Approximate values from a learned model for possibly hypothetical materials (not calculations).

Task: estimate the ML-r2SCAN result for the (100) surface of La2Ge2In (space group Pbam).
Answer: WF 3.4 eV